These notes report only estimates from a machine-learned model of what the named methods would give, not calculations or measurements. Some random noise has been added.

For the nearest-neighbour pair of the Mo_i defect and a single Zr atom replacing Ge in germanium (remark: all defects neutral), we find the ML-estimated HSE06 binding energy to be 1.9 eV.
The ML-estimated HSE06 functional places the interstitial detachment energy (cost of moving the added interstitial far from the cluster, all species neutral) for the Bi2V complex in silicon with the C interstitial attached at 3.05 eV.
With ML-estimated HSE06, the neutral-interstitial binding energy for the defect in Ge (Fd-3m) made by adding interstitial Au to a vacancy decorated with three Mg on adjacent substitutional sites is 3.33 eV.
In this work, the pair binding energy (neutral charge states, negative if unbound) for an extra Cl atom between lattice sites next to Co on the Ge sublattice in Ge at the ML-estimated HSE06 level is 1.0 eV.
The incremental binding energy (separate cluster and interstitial minus the combined complex, all neutral) that ML-estimated HSE06 assigns to an interstitial H atom added to a single S2V defect in germanium is about 2.1 eV.
